These calculated values have been blurred a little, so none is exact

The nearest-neighbour pair of interstitial Li and one Y atom in place of a host Hf atom in monoclinic HfO2 was studied in approximate HSE06, where its +1/0 level, VBM-referenced equals -0.22 eV.
Ta substituting for Hf beside La substituting for Hf in Hf0.5Zr0.5O2 in hafnia's polar orthorhombic form, with Hf and Zr in alternate (001) planes was studied in approximate HSE06 (remark: the host may rearrange around La_Hf–Ta_Hf(+2)), where its ε(+2/+1) above the valence band maximum equals 0.62 eV.
Within approximate HSE06, a complex of a vacant aluminum site and a vacancy on the oxygen site in α-Al2O3 (remark: the host may rearrange around v_Al–v_O(-3)) is found to have a (-2/-3) level measured from the valence band maximum of 5.53 eV.
Y replacing an Al atom next to Zn at an Al site in wurtzite AlN was studied in approximate HSE06, where its E(+1/0) − E_VBM equals 0.27 eV.
Within approximate HSE06, substitutional C on the S site paired with Re occupying one W site at nearest-neighbour distance in tungstenite (WS2) [P63/mmc] (remark: at or just beyond a band edge in HSE06) is found to have a +1/0 charge-state transition energy above the VBM of 0.33 eV.
The nearest-neighbour pair of interstitial Si and one In atom in place of a host Si atom in diamond cubic Si [Fd-3m] was studied in approximate HSE06, where its +1/0 ionization level above the VBM equals 1.49 eV.
The first-neighbour pair formed by F at an interstitial site and the B-on-Ge substitution in diamond-cubic Ge [Fd-3m] was studied in approximate HSE06, where its thermodynamic charge transition level (0/-2) from the valence band equals 0.34 eV.
Within approximate HSE06, a Mg_Sn substitution in rutile SnO2 [P42/mnm] (remark: the host may rearrange around Mg_Sn(+1)) is found to have a transition level above valence band (+1/0) of 0.51 eV.
The N-on-O substitution as a nearest neighbour of N on the O sublattice in anatase TiO2 [I41/amd] was studied in approximate HSE06 (remark: a level of N_O–N_O may be missing), where its thermodynamic charge transition level (+2/-2) from the valence band equals 3.44 eV.
A vacant zirconium site in monoclinic ZrO2 was studied in approximate HSE06 (remark: the host may rearrange around v_Zr(-1); v_Zr can rearrange into a lower defect), where its ε(-1/-4) above the valence band maximum equals 1.87 eV.
C substituting for N directly beside one C atom in place of a host Ga atom in wurtzite GaN was studied in approximate HSE06 (remark: the host may rearrange around C_Ga–C_N(+3)), where its ε(+3/+1) above the valence band maximum equals 0.82 eV.
Within approximate HSE06, Cl on the C sublattice and an extra O atom between lattice sites on neighbouring sites in 4H-SiC [P63mc] is found to have a transition level above valence band (+3/+1) of 1.18 eV.